Machine-learning estimates, not calculations

The B–C complex (B$_{\mathrm{Ga}}$–C$_{\mathrm{O}}$) in monoclinic Ga$_{2}$O$_{3}$ was studied in ML-HSE06, where its binding energy for (B$_{\mathrm{Ga}}$-C$_{\mathrm{O}}$)$^{+2}$ formed from B$_{\mathrm{Ga}}^{0}$ + C$_{\mathrm{O}}^{+2}$ (positive if bound) equals 1.42 eV.

Within ML-predicted HSE06, the Ge–Sn complex (Ge$_{\mathrm{Al}}$–Sn$_{\mathrm{Al}}$) in corundum (Al$_{2}$O$_{3}$) is found to have a binding energy for neutral defects (positive if bound) of 1.45 eV.

The Mg–Be complex (Mg$_{\mathrm{Hf}}$–Be$_{\mathrm{i}}$) in HfO$_{2}$ in Pca2$_{1}$ was studied in ML-predicted HSE06, where its binding energy for (Mg$_{\mathrm{Hf}}$-Be$_{\mathrm{i}}$)$^{-2}$ formed from Mg$_{\mathrm{Hf}}^{-2}$ + Be$_{\mathrm{i}}^{0}$ (positive if bound) equals 0.38 eV.

Within ML-estimated HSE06, the S–F complex (S$_{\mathrm{O}}$–F$_{\mathrm{i}}$) in bixbyite In$_{2}$O$_{3}$ is found to have a binding energy for (S$_{\mathrm{O}}$-F$_{\mathrm{i}}$)$^{-1}$ formed from S$_{\mathrm{O}}^{0}$ + F$_{\mathrm{i}}^{-1}$ (positive if bound) of 0.26 eV.

Within estimated HSE06, the Zn–Na complex (Zn$_{\mathrm{Ge}}$–Na$_{\mathrm{i}}$) in argutite (GeO$_{2}$) is found to have a binding energy for (Zn$_{\mathrm{Ge}}$-Na$_{\mathrm{i}}$)$^{-1}$ formed from Zn$_{\mathrm{Ge}}^{-2}$ + Na$_{\mathrm{i}}^{+1}$ (positive if bound) of 1.22 eV.

Within estimated HSE06, Mg on Si's site next to S on C's site in 4H-SiC in P63mc is found to have a binding energy for E$_{F}$ at midgap (positive if bound) of 2.67 eV.

The La–H complex (La$_{\mathrm{Ga}}$–H$_{\mathrm{i}}$) in wurtzite GaN was studied in ML-estimated HSE06, where its binding energy for (La$_{\mathrm{Ga}}$-H$_{\mathrm{i}}$)$^{+1}$ formed from La$_{\mathrm{Ga}}^{0}$ + H$_{\mathrm{i}}^{+1}$ (positive if bound) equals 0.66 eV.

Within ML-estimated HSE06, the Sr–Na complex (Sr$_{\mathrm{Sc}}$–Na$_{\mathrm{i}}$) in cubic O$_{3}$Sc$_{2}$ is found to have a binding energy for E$_{F}$ at midgap (positive if bound) of 0.33 eV.

Within estimated HSE06, the Nb–Sb complex (Nb$_{\mathrm{In}}$–Sb$_{\mathrm{Ga}}$) in GaInO$_{4}$Zn in P2/m (an ordered alloy) is found to have a binding energy for (Nb$_{\mathrm{In}}$-Sb$_{\mathrm{Ga}}$)$^{+2}$ formed from Nb$_{\mathrm{In}}^{+2}$ + Sb$_{\mathrm{Ga}}^{+2}$ + 2 e⁻ (positive if bound) of -0.7 eV.

Within ML-estimated HSE06, the Cl–O complex (Cl$_{\mathrm{C}}$–O$_{\mathrm{C}}$) in diamond (C) is found to have a binding energy for E$_{F}$ at the CBM (positive if bound) of 5.45 eV.

The C–Na complex (C$_{\mathrm{O}}$–Na$_{\mathrm{i}}$) in hafnon (HfO$_{4}$Si) was studied in ML-predicted HSE06, where its binding energy for neutral defects (positive if bound) equals 4.4 eV.

The Be–S complex (Be$_{\mathrm{Si}}$–S$_{\mathrm{O}}$) in α-quartz O$_{2}$Si in P3$_{2}$21 was studied in ML-predicted HSE06, where its binding energy for (Be$_{\mathrm{Si}}$-S$_{\mathrm{O}}$)$^{-1}$ formed from Be$_{\mathrm{Si}}^{-1}$ + S$_{\mathrm{O}}^{0}$ (positive if bound) equals 2.33 eV.